Estimated by a model fitted to DFT

estimated DFT-HSE06 predicts that F incorporated on the As sublattice paired with F incorporated on the As sublattice in zinc-blende AlAs (space group No. 216) has an Eb for neutral pair from neutral constituents (positive if bound) of 1.17 eV.
ML-DFT-HSE06 gives C incorporated on the Cd sublattice paired with Cl incorporated on the Te sublattice in zinc-blende CdTe (space group No. 216) (remark: shallow levels aren't counted) a (3+/1+) defect level above the top of the valence band of 0.4 eV.
estimated DFT-HSE06 predicts that Nb incorporated on the Ge sublattice paired with Nb incorporated on the Ge sublattice in alpha-quartz GeO₂ (remark: shallow levels aren't counted) has a (1+/0) defect level above the top of the valence band of 4.43 eV.
ML-estimated DFT-HSE06 predicts that C incorporated on the Se sublattice paired with a Se vacancy in 2H-WSe₂ has an Eb for C_Se⁰ + V_Se⁰ -> (C_Se-V_Se)⁰ (positive if bound) of 1.08 eV.
ML-DFT-r2SCAN gives V_O-mediated P_O diffusion in θ-Al₂O₃ (space group No. 12) (q=+3) a migration barrier of 2.5 eV.
ML-DFT-HSE06 gives Ba incorporated on the C sublattice paired with Sr incorporated on the Si sublattice in zinc-blende SiC an Eb for EF at the CBM (positive if bound) of 1.28 eV.
ML-DFT-HSE06 predicts that Ag incorporated on the Mg sublattice paired with Sb incorporated on the Mg sublattice in B1 MgO has an Eb for Ag_Mg⁰ + Sb_Mg³⁺ -> (Ag_Mg-Sb_Mg)³⁺ (positive if bound) of 0.1 eV.
ML-predicted DFT-HSE06 predicts that an In vacancy paired with an In vacancy in indium gallium zinc oxide (InGaZnO₄) (space group No. 10) (an ordered alloy) has an Eb for V_In³⁻ + V_In³⁻ -> (V_In-V_In)⁶⁻ (positive if bound) of -2.23 eV.
ML-DFT-HSE06 gives Re migration by the vacancy mechanism in GaN (space group P63mc) (wurtzite, on Ga's site, paired with a vacancy of Ga, charge -2) a migration barrier of 2.75 eV.
ML-estimated DFT-HSE06 gives S incorporated on the Se sublattice paired with an interstitial C atom in zinc-blende ZnSe (space group No. 216) an Eb for neutral pair from neutral constituents (positive if bound) of 0.43 eV.
ML-estimated DFT-HSE06 gives Pdᵢ diffusion in cuprite Cu₂O (space group No. 224) (q=+1) a migration barrier of 0.5 eV.
ML-predicted DFT-HSE06 predicts that Hf incorporated on the La sublattice paired with Zn incorporated on the Al sublattice in rhombohedral LaAlO₃ (space group No. 167) (remark: shallow levels aren't counted) has a (2+/1+) defect level below the bottom of the conduction band of 4.99 eV.
ML-DFT-HSE06 predicts that a Hf vacancy paired with an interstitial K atom in HfSiO₄ (space group No. 141) has an Eb for neutral pair from neutral constituents (positive if bound) of 7.88 eV.
ML-DFT-HSE06 gives an interstitial Cl atom paired with an interstitial F atom in monoclinic ZrO₂ (space group No. 14) an Eb for Clᵢ¹⁺ + Fᵢ⁰ -> (Clᵢ-Fᵢ)¹⁺ (positive if bound) of 1.02 eV.
surrogate DFT-HSE06 gives I incorporated on the O sublattice paired with an O vacancy in alpha-BeO an Eb for I_O¹⁻ + V_O⁰ -> (I_O-V_O)¹⁻ (positive if bound) of 3 eV.
ML-predicted DFT-r2SCAN predicts that V_C-mediated Re_C diffusion in diamond-cubic C (space group No. 227) (q=-1) has a migration barrier of 7.7 eV.